Crystal & Theory & Remark & Result \\
\hline
SiGe (Ge content 90.625%)/Al$_{0.625}$Ga$_{0.375}$As$_{0.75}$P$_{0.25}$ heterojunction, (001) orientation, at the in-plane lattice constant of GaAs & ML-HSE06+SOC & this method failed a lab check & ΔE$_{v}$ (Si$_{0.09375}$Ge$_{0.90625}$ relative to Al$_{0.625}$Ga$_{0.375}$As$_{0.75}$P$_{0.25}$) 1.01 eV \\
GaPSb (Sb content 75%)/MgSe heterojunction, (001) orientation, at the in-plane lattice constant of InP & ML-HSE06+SOC & this method failed a lab check & ΔE$_{v}$ (GaP$_{0.25}$Sb$_{0.75}$ relative to MgSe) 2.36 eV \\